SrSeO3 (space group P21/c), (10-1) surface by ML-DFT (r2SCAN) => surface energy 0.41 J/m²
orthorhombic HfInCoBiPd₆(010) slab (space group Amm2, orthorhombic) by ML-DFT (r2SCAN) => surface energy 1.01 J/m²
tetragonal FePt₆Al(101) slab (space group P4/mmm, tetragonal) by ML-DFT (r2SCAN) => surface energy 2.08 J/m²
monoclinic GaSb₁₅F₄₈(311̄) slab (space group Cm, monoclinic) by ML-r²SCAN+rVV10 => surface energy 0.31 J/m²